Surrogate-model predictions

We ran surrogate HSE06 on K on the Hf site paired with substitutional Sc on the Hf sublattice in HfZrO4 in Pc (an ordered alloy) and found that its binding energy (Fermi level at the conduction band's bottom) is -0.34 eV. When selenium on the oxygen site beside arsenic replacing a silicon atom in α-quartz SiO2 in P3221 is calculated with ML-HSE06, the complex binding energy for total charge +1 is 1.01 eV. We ran surrogate HSE06 on a Se atom occupying a Si site paired with a Mn_i interstitial in silicon and found that its binding energy with pair and constituents neutral is 1.05 eV. We ran ML-predicted HSE06 on one P atom in place of a host Ge atom adjacent to the Be interstitial in Ge-I and found that its binding energy evaluated at the conduction band's bottom is 0.46 eV. We ran ML-predicted HSE06 on P on the S sublattice in the first coordination shell of the As_Zn substitutional defect in zinc-blende ZnS in F-43m and found that its stabilization energy of the pair in As_Zn(+1) + P_S(+1) → As_Zn–P_S(+2) is 0.37 eV. When an extra Be atom between lattice sites with the Ti-on-Zr substitution as its nearest neighbour in monoclinic ZrO2 in P21/c is calculated with surrogate HSE06, the binding energy for Ti_Zr(-2) + Be_i(0) → Ti_Zr–Be_i(-2) is 0.38 eV. When the nearest-neighbour pair of substitutional Zr on the Al site and the Na-on-Al substitution in alpha-Al2O3 is calculated with ML-HSE06, the binding energy (positive if they attract) (Fermi level at mid-gap) is 1.25 eV. We ran estimated HSE06 on a F atom occupying a P site paired with substitutional S on the P sublattice in zinc-blende InP and found that its Fermi-level-dependent binding energy at the conduction band's bottom is 0.5 eV. We ran ML-HSE06 on a complex of the V_Si defect and Pd occupying one Ge site at nearest-neighbour separation in zinc-blende SiGe (an ordered alloy) and found that its binding energy (positive if they attract) (Pd_Ge(0) + v_Si(0) → Pd_Ge–v_Si(0)) is 1.75 eV. When one Zr atom in place of a host Si atom directly beside one O atom in an interstitial position in beta-Si3N4 is calculated with estimated HSE06, the charge-conserving binding energy for Zr_Si(0) + O_i(-2) → Zr_Si–O_i(-2) is 1.25 eV. We ran ML-HSE06 on a complex of the Sc_Al substitutional defect and one Mn atom in place of a host Al atom at nearest-neighbour separation in w-AlN and found that its charge-conserving binding energy for Mn_Al(+2) + Sc_Al(0) → Mn_Al–Sc_Al(+2) is 0.04 eV. When S substituting for C paired with interstitial F in diamond (C) is calculated with ML-HSE06, the binding energy (positive if they attract) (S_C(0) + F_i(-1) → S_C–F_i(-1)) is 1.03 eV.